Approximate values: calculated results with some random noise added.

According to approximate r2SCAN+rVV10 with HSE06 band edges, the valence band offset Ev(ZrSe2) − Ev(ZrSe3) for 1L-ZrSe3/1L-ZrSe2 (remark: this method failed a lab check: barrier for holes) equals about 0.31 eV.
For the valence band offset Ev(ZrNI) − Ev(SnS) for 1L-SnS/1L-ZrNI (remark: this method failed a lab check: barrier for holes), the approximate r2SCAN+rVV10 with HSE06 band edges value is about -0.7 eV.
System: 1L-PtSe2/1L-BiTeI (remark: this method failed a lab check: barrier for holes); functional: approximate r2SCAN+rVV10 with HSE06 band edges; valence band offset Ev(BiTeI) − Ev(PtSe2): about 0.03 eV.
The approximate r2SCAN+rVV10 with HSE06 band edges functional places the valence band offset Ev(HfSe2) − Ev(ZrSeS) for 1L-ZrSeS/1L-HfSe2 (remark: this method failed a lab check: barrier for holes) at 0.41 eV.
Here the valence band offset Ev(In2Se3-oct) − Ev(MoSe2) for MoSe2 on In2Se3-oct (remark: this method failed a lab check: barrier for holes) is given by approximate r2SCAN+rVV10 with HSE06 band edges as -1.25 eV.
The valence band offset Ev(In2Se3-oct) − Ev(PtSTe) obtained with approximate r2SCAN+rVV10 with HSE06 band edges for PtSTe on In2Se3-oct (remark: unreliable, as it has next to no gap; this method failed a lab check: barrier for holes) is -1.69 eV.
System: 1L-Bi2Se3/1L-MoSi2N4 (remark: this method failed a lab check: barrier for holes); functional: approximate r2SCAN+rVV10 with HSE06 band edges; valence band offset Ev(MoSi2N4) − Ev(Bi2Se3): about 0.5 eV.
Result for 1L-GaGeTe/1L-GeSe (remark: this method failed a lab check: barrier for holes), approximate r2SCAN+rVV10 with HSE06 band edges level, valence band offset Ev(GeSe) − Ev(GaGeTe): about 0.45 eV.
With approximate r2SCAN+rVV10 with HSE06 band edges, the valence band offset Ev(PtTeSe) − Ev(BN) for 1L-BN/1L-PtTeSe (remark: this method failed a lab check: barrier for holes) is about 1.0 eV.
For reference, the approximate r2SCAN+rVV10 with HSE06 band edges valence band offset Ev(Mo0.5W0.5Te2) − Ev(YOI) for 1L-YOI/1L-Mo0.5W0.5Te2 (remark: this method failed a lab check: barrier for holes) is about 1.67 eV.
Result for 1L-SnS/1L-In2Se3-down (remark: this method failed a lab check: barrier for holes), approximate r2SCAN+rVV10 with HSE06 band edges level, valence band offset Ev(In2Se3-down) − Ev(SnS): about -0.80 eV.
